Approximate values from a learned model for real and hypothetical materials:

According to ML-DFT-r2SCAN, a-Ti0.52Si0.42Zr0.06Ox (remark: a learned potential made the glass) has a dielectric constant κ (static) of 11.6.

At the ML-DFT-r2SCAN level, a-Al0.63N0.24H0.07C0.06 (2.353 g/cm3) (remark: a learned potential made the glass) shows a dielectric constant κ (static) of 12.2.

According to ML-DFT-r2SCAN, a-La0.57Si0.29Hf0.14O1.71 (remark: a learned potential made the glass) has a dielectric constant κ (static) of 17.9.

According to ML-DFT-r2SCAN, amorphous Ni43Si40Al17 oxide (remark: a learned potential made the glass) has a dielectric constant κ (static) of 7.12.